Learned estimates of DFT results for known or invented materials (not simulated directly).

When the junction between PbZrxSn1−xO3 (x = 0.25) and SrZrxSn1−xO3 (x = 0.25) grown on PrScO3(001) is calculated with an ML model of a dielectric-dependent hybrid + SOC (remark: this method failed a lab check), the valence band offset of PbZr0.25Sn0.75O3 with respect to SrZr0.25Sn0.75O3 is 1.16 eV.
We ran an ML model of a dielectric-dependent hybrid + SOC on the junction between SrTiO3 and BaxPb1−xSnO3 (x = 0.5) grown on BaTiO3(001) (remark: this method failed a lab check) and found that its valence band offset of SrTiO3 with respect to Ba0.5Pb0.5SnO3 is 0.23 eV.
We ran ML-r²SCAN on Na4Ca3V3O12I (Cmc21) and found that its ion-clamped dielectric constant (r²SCAN) is 3.11.
When the (001) facet of Ba1 In2 La1 Ru1 (No. 123) is calculated with ML-r²SCAN, the surface energy is 0.69 J/m².
When a neutral vacancy on the K sublattice (V_{K}) in Au2 Ba3 K3 (No. 189) (K-rich) is calculated with ML-r²SCAN, the formation energy E_f is 0.54 eV.
When the interface between Hf4CuSi4 and AlGaSb2(001) is calculated with ML-r²SCAN, the interfacial energy γ is 0.92 J/m².
We ran ML-r²SCAN on the ZrO2/La3Ni interface, with 4.5 O/nm² at the interface (remark: a learned potential made the glass) and found that its unrelaxed Wad is 4.17 J/m².
We ran ML-HSE06 + SOC on the junction between In0.8125Al0.1875P0.8125Sb0.1875 and In0.0625Al0.9375As0.375Sb0.625 grown on InP(001) (remark: this method failed a lab check) and found that its conduction band offset of In0.0625Al0.9375As0.375Sb0.625 with respect to In0.8125Al0.1875P0.8125Sb0.1875 is 0.46 eV.
We ran ML-RPBE on the (130) facet of Cr3 Ga1 O1 (No. 63) and found that its energy of hydrogen adsorption with the revised Perdew–Burke–Ernzerhof (RPBE) functional is -0.41 eV.
We ran ML-r²SCAN on LiBa2Al5O10 (P21/m) and found that its ε∞ is 2.90.
We ran an ML model of a learned potential on amorphous SiO2–TiO2–Ta2O5 (53.3 mol% SiO2, 38 mol% TiO2, 8.7 mol% Ta2O5) and found that its mass density is 3.51 g/cm^3.
When amorphous Ge21Si20Se59 (at.%) is calculated with an ML model of a learned potential, the mass density is 3.76 g/cm^3.